Estimates, from a fitted model

# ML-estimated band gap [eV]; ML-estimated shear modulus G [GPa]; ML-estimated linear thermal expansion coefficient [10⁻⁶/K]
BiS₀.₃Se₀.₇I: 1.31 11.8 22.0
In2Al0.06Ga2.94N5: 2.11 85 4.5
La₃Zn₀.₉₆Ba₀.₀₄AlS₇: 3.08 29.6 11.4
MnC₂S₂O₂: 3.40 13.5 14.7
CsMgS₃Y: 3.67 19.6 17.7
In₄Be₅Te₄Se₇: 2.08 23.5 9.0
AgTl₃Nb₂Se₁₂: 1.00 12.8 18.5
Al0.34In0.66N: 2.17 77 4.8
H₄PbC₆Se₂: 1.83 6.5 24.2
HBr0.1Cl0.9: 7.65 3.49 40.5
B₂Li₂O₁₀Ti₃: 3.63 63 9.7
SmSb₀.₂₈Te₁.₇₂: 0.50 29.2 14.3
Sn₀.₉Ca₀.₁S: 1.21 20.2 16.2
cubic Yb₂Mg₀.₈₅Cd₀.₁₅S₄ (Fd-3m): 2.58 25.4 8.3
Dy2Zn3As4: 0.67 40.9 11.5
TiSr₂O₃Cl₂: 3.39 28.9 16.2
La₂Cr₀.₂₄₇₅Ga₀.₀₈₂₅SbS₅: 1.43 25.0 12.4
orthorhombic SnTbRbS₄ (P2₁2₁2₁): 2.54 14.2 16.8
Cr₀.₉₅In₀.₀₅TaO₄: 2.95 108 4.6
Bi₂Eu₃TeCl₈O₄: 2.26 17.0 16.0
Lu₆Ba₄Ge₂S₁₇: 2.81 29.0 11.3
Ag1.8K0.2MoO4: 3.23 12.1 16.6
CaP₁.₆As₀.₄H₈O₁₀: 6.40 18.0 20.1
Ti₄YSrN₇: 1.48 116 9.0
KLuS₁.₉O₀.₁: 3.99 32.6 15.1
Li₀.₈Zn₀.₆₂Ge₁.₃₈Ga₀.₂N₃: 3.34 85 6.6
Ta₂MgSr₃O₉: 4.49 88 8.7
Co₀.₀₅Ni₀.₉₅IrO₄: 0.46 69 8.0
LaSbMo₂O₉: 3.18 27.4 10.1
CdYbRbS₃: 2.67 17.9 16.6
Ba₁.₄Mg₀.₆HgSe₃: 1.84 19.4 13.2
SrK₄B₂O₆: 4.93 18.4 20.3